Surrogate-model predictions

Task: estimate the ML-estimated HSE06 result for Ag on Hf's site next to Re on Hf's site in monoclinic HfO2 in P21/c (remark: shallow levels aren't counted).
Answer: transition level ε(3−/4−) measured from the VBM 5.47 eV

Task: estimate the ML-estimated HSE06 result for a vacancy of Al next to a vacancy of Al in α-Al2O3 in R-3c (remark: shallow levels aren't counted).
Answer: transition level ε(4−/5−) measured from the VBM 2.81 eV

Q: What does estimated HSE06 give for the As–O complex (As_B–O_i) in cubic boron monoarsenide (remark: shallow levels aren't counted)?
A: The transition level ε(1+/0) measured from the VBM is 1.11 eV.

Task: estimate the ML-predicted HSE06 result for the Fe–Zn complex (Fe_Hf–Zn_Hf) in ordered Hf0.5Zr0.5O2 in Pc (alloy with ordered site occupancy) (remark: shallow levels aren't counted).
Answer: transition level ε(2−/3−) measured from the VBM 1.64 eV

Task: estimate the ML-predicted HSE06 result for the Ag–As complex (Ag_Si–As_Si) in diamond cubic elemental silicon in Fd-3m (remark: shallow levels aren't counted).
Answer: transition level ε(1+/0) measured from the VBM 0.32 eV

Task: estimate the estimated HSE06 result for interstitial Cu next to interstitial N in 4H-SiC in P63mc (remark: shallow levels aren't counted).
Answer: transition level ε(1+/0) measured from the VBM 1.13 eV

Q: What does surrogate HSE06 give for Si on B's site next to interstitial Mn in BN in F-43m (remark: shallow levels aren't counted)?
A: The transition level ε(0/1−) measured from the VBM is 5.78 eV.

Task: estimate the ML-predicted HSE06 result for the Cu–vacancy complex (Cu_Cd–Va_Cd) in zinc-blende cadmium(II) telluride in F-43m (remark: shallow levels aren't counted).
Answer: transition level ε(0/1−) measured from the VBM 0.4 eV

Task: estimate the estimated HSE06 result for the Mn–S complex (Mn_Al–S_N) in wurtzite aluminium nitride in P63mc (remark: shallow levels aren't counted).
Answer: transition level ε(0/1−) measured from the VBM 5.4 eV

Task: estimate the estimated HSE06 result for the Fe–Sn complex (Fe_Si–Sn_Si) in α-quartz silicon(IV) oxide in P3221 (remark: shallow levels aren't counted).
Answer: transition level ε(1−/2−) measured from the VBM 7 eV

Task: estimate the ML-HSE06 result for Te on Ge's site next to interstitial Cu in diamond-cubic Ge in Fd-3m (remark: shallow levels aren't counted).
Answer: transition level ε(3+/1+) measured from the VBM 0.46 eV

Task: estimate the ML-HSE06 result for the Li–Sr complex (Li_Ga–Sr_Ga) in monoclinic gallium sesquioxide (remark: shallow levels aren't counted).
Answer: transition level ε(0/1−) measured from the VBM 1.6 eV